tetragonal AgCuHgSiS<sub>4</sub> [I-4, No. 82] / ML-hybrid DFT (HSE06) / predicted VBM–CBM gap 1.47 eV
monoclinic YFe<sub>3</sub>P<sub>2</sub> [Pm, No. 6], (210)-oriented surface / ML-DFT (r2SCAN) / *COOH adsorption energy ΔE from r2SCAN -2.18 eV
hexagonal YAlW<sub>3</sub>O<sub>12</sub> [P6<sub>3</sub>/m, No. 176] / ML-r2SCAN+U / formation energy from the elements -2.66 eV per atom
monoclinic Ag(NH<sub>3</sub>)Br [P2<sub>1</sub>/m, No. 11] / ML-hybrid DFT (HSE06) / high-frequency dielectric constant 3.33